formula & space group & system & theory & result \\
\hline
BaHg2Te3 & Cmc21 & at 300 K & ML-r²SCAN+rVV10 & kL (no isotope scattering) 0.272 W m-1 K-1 \\
ScNi4Au & F-43m & (110) surface & ML-r²SCAN & electron work function 4.17 eV \\